Task: estimate the ML-r2SCAN+U result for Ta$_{3}$AlO$_{6}$ [P2$_{1}$].
Answer: formation enthalpy -2.74 eV/atom

Q: What does ML-vdW-DF-cx give for Mn$_{3}$Se$_{2}$S$_{4}$ [Pbca]?
A: The formation enthalpy is -0.48 eV/atom.

Task: estimate the ML-DFT (r2SCAN) result for MgHgZn2Se4 [I-42m].
Answer: incompressibility 57 GPa

Task: estimate the ML-r2SCAN+rVV10 result for Cu$_{2}$Nb$_{2}$NpF$_{25}$ [Fmmm].
Answer: formation enthalpy -2.60 eV/atom